Within ML-r2SCAN, Li3GdY3Cu9Bi3 (space group P3m1) is found to have an E_f of -0.36 eV atom⁻¹.